Neural-network predictions for known or invented materials (not simulated directly):

- V(110) bonded to RuO2(110): ML-r2SCAN+rVV10 (remark: this method failed a lab check) work of separation W_sep 5.37 J/m2
- Na(110) bonded to LiNbO3(11−20): ML-r2SCAN+rVV10 (remark: this method failed a lab check) work of separation W_sep 0.82 J/m2
- La(111) on Sn-ended Zr2SnC(0001) (211 MAX structure): ML-r2SCAN+rVV10 (remark: this method failed a lab check) work of separation W_sep 2.63 J/m2
- CuAu(101) bonded to corundum-type Al2O3(0001): ML-r2SCAN+rVV10 (remark: this method failed a lab check) work of separation W_sep 1.07 J/m2
- TiAl(101) on LaGaO3(120) (orthorhombic perovskite structure): ML-r2SCAN+rVV10 (remark: this method failed a lab check) work of separation W_sep 2.09 J/m2
- Ir(001) bonded to MoO3(100): ML-r2SCAN+rVV10 (remark: this method failed a lab check) work of separation W_sep 1.02 J/m2
- Ir(111) bonded to MoN(10−10): ML-r2SCAN+rVV10 (remark: this method failed a lab check) work of separation W_sep 3.26 J/m2
- Ba(110) bonded to Hf-ended SrHfO3(101): ML-r2SCAN+rVV10 (remark: this method failed a lab check) work of separation W_sep 1.34 J/m2
- Cu3Au(111) bonded to NiSi(111): ML-r2SCAN+rVV10 (remark: this method failed a lab check) work of separation W_sep 2.84 J/m2
- Pd(111) bonded to MoC(10−10): ML-r2SCAN+rVV10 (remark: this method failed a lab check) work of separation W_sep 4.44 J/m2
- Ir(111) bonded to B-ended ReB2(0001): ML-r2SCAN+rVV10 (remark: this method failed a lab check) work of separation W_sep 3.54 J/m2
- Ru(0001) bonded to Pt2Si(101): ML-r2SCAN+rVV10 (remark: this method failed a lab check) work of separation W_sep 3.54 J/m2
- Nb(110) bonded to TiSi-ended Ti5Si3(0001): ML-r2SCAN+rVV10 (remark: this method failed a lab check) work of separation W_sep 4.09 J/m2
- Ga(010) bonded to Si-ended Mo5Si3(110): ML-r2SCAN+rVV10 (remark: this method failed a lab check) work of separation W_sep 2.26 J/m2
- Cd(0001) bonded to TaSi2(0001): ML-r2SCAN+rVV10 (remark: this method failed a lab check) work of separation W_sep 1.76 J/m2
- Cr(110) on Sr-ended SrHfO3(101) (orthorhombic perovskite structure): ML-r2SCAN+rVV10 (remark: this method failed a lab check) work of separation W_sep 1.30 J/m2
- TiN(001) bonded to Pb-ended PbTiO3(100): ML-r2SCAN+rVV10 (remark: this method failed a lab check) work of separation W_sep 0.75 J/m2
- Fe(110) bonded to MoSi-ended Mo3Si(001): ML-r2SCAN+rVV10 (remark: this method failed a lab check) work of separation W_sep 4.29 J/m2
- Cd(0001) bonded to ε-TaN-type TaN(11−20): ML-r2SCAN+rVV10 (remark: this method failed a lab check) work of separation W_sep 0.96 J/m2
- TiAl(101) bonded to WSi-ended W5Si3(110): ML-r2SCAN+rVV10 (remark: this method failed a lab check) work of separation W_sep 4.18 J/m2
- CuAu(101) on NiSi(111) (MnP structure): ML-r2SCAN+rVV10 (remark: this method failed a lab check) work of separation W_sep 2.65 J/m2
- K(110) bonded to CaMoO4(001): ML-r2SCAN+rVV10 (remark: this method failed a lab check) work of separation W_sep 0.58 J/m2
- Rh(111) on N-ended Ta2N(11−21) (ε-Fe2N structure): ML-r2SCAN+rVV10 (remark: this method failed a lab check) work of separation W_sep 3.44 J/m2
- Ni(111) bonded to Sc-ended ScB2(0001): ML-r2SCAN+rVV10 (remark: this method failed a lab check) work of separation W_sep 4.42 J/m2
- Co(0001) bonded to C-ended Ti3AlC(111): ML-r2SCAN+rVV10 (remark: this method failed a lab check) work of separation W_sep 4.64 J/m2
- Rh(111) on SnO2-ended BaSnO3(001) (cubic perovskite structure): ML-r2SCAN+rVV10 (remark: this method failed a lab check) work of separation W_sep 2.01 J/m2
- Cu3Au(111) bonded to NiSi2(110): ML-r2SCAN+rVV10 (remark: this method failed a lab check) work of separation W_sep 2.68 J/m2
- Ir(001) bonded to CaMoO4(001): ML-r2SCAN+rVV10 (remark: this method failed a lab check) work of separation W_sep 1.12 J/m2
- Pd(111) bonded to Nb-ended NbB2(0001): ML-r2SCAN+rVV10 (remark: this method failed a lab check) work of separation W_sep 5.49 J/m2
- K(110) on Ti-ended Ti2AlC(0001) (211 MAX structure): ML-r2SCAN+rVV10 (remark: this method failed a lab check) work of separation W_sep 1.11 J/m2
- Ag(001) on CaZrO3(001) (orthorhombic perovskite structure): ML-r2SCAN+rVV10 (remark: this method failed a lab check) work of separation W_sep 0.84 J/m2
- Sr(111) on B-ended Ta2B(001) (CuAl2 structure): ML-r2SCAN+rVV10 (remark: this method failed a lab check) work of separation W_sep 2.09 J/m2